Output of a DFT surrogate for real and hypothetical materials

## Lu$_{2}$Ge$_{3}$ in C2/m, (100) facet
ML-r2SCAN results
γ$_{surf}$: 0.89 J/m^2